According to ML-r²SCAN, neutral v_O in BaNb₂O₄ (space group #19) (μ_O at the O-rich limit) has a defect formation energy of 5.69 eV.